Estimates for ideal, clean interfaces

1. hexagonal NdGa2(10-11)/trigonal barium zincate (0001) junction: ML-estimated r2SCAN+rVV10 (remark: this method failed a lab check: work of separation) work of separation W_sep 1.7 J/m2
2. tetragonal KAgO(110)/hexagonal cadmium sulfide (10-10) junction: ML-estimated r2SCAN+rVV10 work of separation W_sep 0.5 J/m2
3. cubic lanthanum tristannide (100)/hexagonal ruthenium(0001) junction: ML-estimated r2SCAN+rVV10 work of separation W_sep 3.1 J/m2
4. hexagonal thulium(10-10)/cubic NbIr3(100) junction: ML-estimated r2SCAN+rVV10 work of separation W_sep 5 J/m2
5. cubic trinickel silicide (110)/cubic PrHg(110) junction: ML-estimated r2SCAN+rVV10 work of separation W_sep 3.2 J/m2
6. tetragonal Ir3Si(101)/trigonal dititanium oxide (01-11) junction: ML-estimated r2SCAN+rVV10 work of separation W_sep 4.7 J/m2
7. P6/mmm YSi2(10-11) on P42/nmc ZrO2(001): ML-estimated r2SCAN+rVV10 (remark: this method failed a lab check: work of separation) work of separation W_sep 1 J/m2
8. cubic cobalt monosilicide (110)/hexagonal ruthenium(10-10) junction: ML-estimated r2SCAN+rVV10 work of separation W_sep 4.5 J/m2
9. hexagonal tantalum diboride (10-11)/cubic LaZn(111) junction: ML-estimated r2SCAN+rVV10 work of separation W_sep 2.5 J/m2
10. cubic scandium trialuminide (110)/tetragonal Ta2Se(001) junction: ML-estimated r2SCAN+rVV10 work of separation W_sep 0.9 J/m2
11. cubic palladium diantimonide (100)/cubic rhodium(111) junction: ML-estimated r2SCAN+rVV10 work of separation W_sep 2.5 J/m2
12. cubic Cu3Au(100)/rhombohedral molybdenum disulfide (0001) junction: ML-estimated r2SCAN+rVV10 (remark: this method failed a lab check: work of separation) work of separation W_sep 1.4 J/m2